La2Pd3Cd (Pnma); ML-DFT (PBEsol); shear modulus μ 23 GPa
Ti4Zn2O (Fd-3m); ML-DFT (r2SCAN) (remark: without LO-TO splitting); highest phonon wavenumber at q = 0 (without LO–TO splitting) 470 1/cm
Al2 F1 Hg2 In1 O12 Si3 (P2_1/m); ML-DFT (r2SCAN); shear modulus μ 49 GPa
Ca2 Co1 K2 O12 Sb3 (P-1); ML-DFT (r2SCAN); bulk elastic modulus 90 GPa
LaIrMnB2 (I-4m2); ML-DFT (r2SCAN); bulk elastic modulus 120 GPa
As2Se3 (arsenic triselenide) (P2_1/c), Se-site N, optimal growth conditions for forming the defect; ML-r2SCAN+rVV10 with HSE06 band edges (remark: further charges may be stable); ΔHf (EF = E_VBM + Eg/2) 2.4 eV
monolayer WSi2N4 on Mg(10-10); ML-r2SCAN+rVV10; unrelaxed W_sep 0.2 J/m²
Al1 Ni2 Sc1 (P6_3/mmc); ML-DFT (r2SCAN); heat of formation -0.6 eV/atom
amorphous C55La45 at 2.539 g/cm³; ML-DFT (r2SCAN) (remark: a learned potential made the glass); static k value 19
CuGaS2 (copper gallium sulfide) (I-42d), Cu-site Gd; ML-r2SCAN with HSE06 band edges (remark: further charges may be stable; 4f levels left out); (+1/0) donor level above the valence band 1.6 eV
litharge-structured PbO(001)/Tl(0001) interface; ML-r2SCAN+rVV10 (remark: this method failed a lab check); W_sep 0.3 J/m²
Pb(100) contact to 1L TiS3; ML-r2SCAN+rVV10; unrelaxed W_sep 0.4 J/m²